Task: estimate the ML-DFT-r2SCAN result for amorphous Si92Y8 oxynitride with 5% N (remark: a learned potential made the glass).
Answer: ΔE_f -2.85 eV per atom

Q: What does ML-r2SCAN+rVV10 give for SrAgTeI [R-3m, No. 166]?
A: The CBM effective mass is 0.28 mₑ.

Task: estimate the ML-HSE06+SOC result for the interface of Si1−xGex (x = 0.71875) with Si0.375Ge0.59375Sn0.03125 on a (110) Si0.875Sn0.125 substrate (remark: this method failed a lab check).
Answer: electron barrier from Si0.28125Ge0.71875 into Si0.375Ge0.59375Sn0.03125 -0.05 eV

Q: What does ML-r2SCAN+rVV10 with HSE06 band edges give for single-layer SnS2 contacted by Pd(100) (remark: this method failed a lab check)?
A: The φ_Bn is 0.39 eV.

Q: What does ML-DFT-HSE06 give for Tm on Te's site in Cd7MgTe8 [F-43m] (remark: further charges may be stable; 4f levels left out)?
A: The ε(0/-) − E_v is 1.43 eV.

Task: estimate the ML-r2SCAN and r2SCAN+rVV10 result for C6H5AlO6P2 [P21/c, No. 14].
Answer: electronic dielectric constant 2.71

Q: What does ML-r2SCAN+rVV10 give for TiAl(001) [P4/mmm] on NdZn(111) [Pm-3m] (remark: this method failed a lab check)?
A: The interfacial work of separation is 3.17 J/m2.

Q: What does ML-DFT-r2SCAN give for Zn dissolved in Co (hcp) at 600 K?
A: The ΔG_seg at grain boundaries is -0.13 eV.

Q: What does ML-r2SCAN+rVV10 with HSE06 band edges give for an arsenic vacancy (VAs) in InAl2As3 [Cc, No. 9] (in the growth that favours it most) (remark: further charges may be stable)?
A: The formation energy for E_F in the middle of the band gap is 2.68 eV.

Task: estimate the ML-DFT-r2SCAN result for Ce2Ag2SnBr8Cl4 [P2/m, No. 10].
Answer: CBM effective mass 46 mₑ

Q: What does ML-DFT-r2SCAN give for Rb3CaCd2F9 [P-3m1, No. 164]?
A: The E_form is -3.06 eV per atom.

Q: What does ML-DFT-r2SCAN give for BaV2GeO8 [P-3, No. 147]?
A: The hole effective mass m_p* is 3.18 mₑ.

Task: estimate the ML-DFT-r2SCAN result for amorphous Fe62Co22P10Ta6 (remark: a learned potential made the glass).
Answer: energy of formation -0.02 eV per atom

Q: What does ML-DFT-HSE06 give for BaB12H12 [P31c]?
A: The predicted bandgap energy is 6.81 eV.

Q: What does ML-r2SCAN+rVV10 give for amorphous 71P2O5·29Ga2O3 (remark: a learned potential made the glass)?
A: The E-modulus is 54 GPa.

Q: What does ML-RPBE give for the (01-11) surface of Ba2Y10In4Fe3Pt15 [P3m1]?
A: The RPBE adsorption energy of OH is -1.53 eV.

Task: estimate the ML-DFT-r2SCAN result for amorphous Hf0.52La0.48O1.369N0.261 (remark: a learned potential made the glass).
Answer: low-frequency dielectric constant 23.4

Q: What does ML-r2SCAN+rVV10 with HSE06 band edges give for single-layer α-In2Se3 (tetrahedral In down) contacted by Zn(10-10) (remark: this method failed a lab check)?
A: The φ_Bn is 0.24 eV.

Q: What does an ML model of a dielectric-dependent hybrid+SOC give for the interface of CaSnO3 with Ca0.5Pb0.5Hf0.5Ti0.5O3 on a (001) LSAT substrate (remark: this method failed a lab check)?
A: The hole barrier from CaSnO3 into Ca0.5Pb0.5Hf0.5Ti0.5O3 is -2.08 eV.

Q: What does ML-DFT-r2SCAN give for K2Sr4Lu2ZnO9 [R-3m, No. 166] (at 300 K)?
A: The κ_L (isotopically pure) is 3.08 W/mK.

Task: estimate the ML-DFT-r2SCAN result for RbHgCl3 [Pm-3m, No. 221].
Answer: static dielectric constant ε_0 16.9

Task: estimate the ML-DFT-r2SCAN result for Y4SiGeTe2 [P-1, No. 2].
Answer: bare plasma frequency ω_pl 1.75 eV

Q: What does ML-HSE06+SOC give for the interface of In0.1875Ga0.8125P0.8125Sb0.1875 with Si1−xGex (x = 0.5) on a (001) Ge substrate (remark: this method failed a lab check)?
A: The hole barrier from In0.1875Ga0.8125P0.8125Sb0.1875 into Si0.5Ge0.5 is -0.23 eV.

Q: What does ML-DFT-r2SCAN give for Ir3Co5 [Cmmm, No. 65]?
A: The rigidity modulus is 118 GPa.

Task: estimate the ML-HSE06+SOC result for the interface of InxGa1−xAs (x = 0.75) with In0.125Al0.625Ga0.25As0.5Sb0.5 on a (001) AlSb substrate (remark: this method failed a lab check).
Answer: electron barrier from In0.75Ga0.25As into In0.125Al0.625Ga0.25As0.5Sb0.5 1.04 eV

Q: What does ML-HSE06+SOC give for the interface of GaN with MgxZn1−xO (x = 0.25) on a (0001) AlN substrate (remark: this method failed a lab check)?
A: The electron barrier from GaN into Mg0.25Zn0.75O is -0.08 eV.

Q: What does ML-DFT-r2SCAN give for CsCrSnS4 [Pm, No. 6]?
A: The predicted bandgap energy is 1.50 eV.

Task: estimate the ML model of the study of adsorption in HSE06 (starting from r2SCAN's structures) result for a (110) slab of MnPd [Pm-3m, No. 221].
Answer: E_ads of OH (HSE06) -0.54 eV

Q: What does ML-r2SCAN+U+rVV10 and HSE06 give for Si4H6NiO6 [P21/c]?
A: The electronic dielectric constant is 2.45.

Q: What does ML-DFT-r2SCAN give for SrCa2Sn3N6 [P-3m1, No. 164]?
A: The E_form is -0.58 eV per atom.

Q: What does ML-DFT-r2SCAN give for the (11-1) surface of ScNi5N3 [C2/m]?
A: The workfunction is 4.27 eV.

Task: estimate the ML model of the study of adsorption in HSE06+D4 (starting from r2SCAN's structures) result for a (201) slab of AgAu14Al [P4/mmm, No. 123].
Answer: ΔE_H* (HSE06+D4) -0.15 eV